| compound | space group | case | method | remark | result |
|---|---|---|---|---|---|
| N10OV6Zn | C2/c | - | ML-DD-r2SCANH with spin-orbit coupling | - | predicted band-gap energy 1.18 eV |
| titanium yttrium germanide (Ti2YGe6) | Cmc21 | - | ML-r2SCAN | - | E_form -0.49 eV/atom |
| amorphous K50Si30P15Li5 oxide | - | - | ML-r2SCAN+rVV10 | a learned potential made the glass | density 2.52 g/cm^3 |
| lanthanum cobalt boride (LaCo4B) | P6/mmm | vacancy-mediated Co self-diffusion, path: the easiest | ML-r2SCAN on a learned potential's paths | - | migration energy 1.37 eV |
| radium titanium tantalum oxide (Ra3TiTa4O15) | P-31c | - | ML-r2SCAN+rVV10 | - | E_form -3.31 eV/atom |
| HfO8P2Sr(110) surface | C2/m | - | ML-r2SCAN | - | ionisation energy 7.35 eV |
| lanthanum indium oxide (La3InO6) | Ia-3 | N(O) center | ML-r2SCAN with HSE06 band edges | further charges may be stable | acceptor ionization energy (0/−) 1.95 eV |
| Ti-Nb-Pt compound TiNb2Pt | P42/mmc | - | ML-r2SCAN | - | plasma frequency 3.34 eV |